Estimates, from a fitted model

ML-estimated energy gap [eV]
Ba2YAg1.25Cu3.75Se6: 1.5
Ag2In1.85Ga0.15SiS6: 2.5
Rb4Ag9(InS3)4: 2.1
Ba12NaLa2O14F3: 4.8
MgZn8P3N11: 3.5
CdBi2IClO3: 2.3
Cu0.892Al5.503Se6.8445S0.7605: 2.8
SrLi2SnTe4: 1.1
PbS3I: 1.9
Sr2Hf3S8: 1.9
NTeI (Pnma): 1.8
Si0.8C0.2 (Fd-3m): 1.0
BaAl2P3.94N0.06O14 (C2/c): 7.3
ZnIn4As4Se: 0.67
Bi0.59Y0.41VTe4: 0.08
Te0.97Pd0.03H3CCl3 (P21/c): 2.5
Si2S3: 3.2
SrBiS2Cl: 1.4
Mg1.98Cd0.02Mo3O8: 1.7
Cs3Ta2AsSe11: 1.5
NiO0.97F0.03: 3.9
Si0.1Pb0.9C: 0.9
CeCdSbO: 0.9
NaEr0.97Ti0.03S2: 3.6
Ti(SiP)3: 0.9
Rb5CdHO4: 2.8
Cr8IrO17: 0.78
K3SbTe4: 1.2
TmAgS2: 2.5
Be4S7: 3.1
MgMo0.25Cr0.75O4: 2.6
Sc4AlSbS9: 1.8